Formula; Symmetry; Case; Method; Remark; Result
Sr2LaCu3SnSb2; P-1; -; ML-r²SCAN; -; ω_p 1.17 eV
WN contact on 6H-SiC(000-1); -; -; ML-r2SCAN with HSE06 band edges; this method failed a lab check; φ_Bn 1.10 eV
Sn4Nb4Ce3; #71; (001) surface plane; ML-r²SCAN; -; H adsorption energy (r2SCAN) -0.79 eV
Cd3GeO5; #160; -; ML-G0W0 with spin-orbit coupling; -; predicted bandgap energy 1.85 eV